Surrogate-model predictions

When W occupying one Hf site adjacent to the Ta_Hf substitutional defect in polar orthorhombic HfO2 is calculated with ML-predicted HSE06 (remark: shallow levels aren't counted), the ε(+2/+1) above the valence band maximum is 3.32 eV. When the F_O-W_Zr complex in monoclinic ZrO2 (P21/c) is calculated with ML-HSE06 (remark: shallow levels aren't counted), the 0/-1 ionization level above the VBM is 5.05 eV.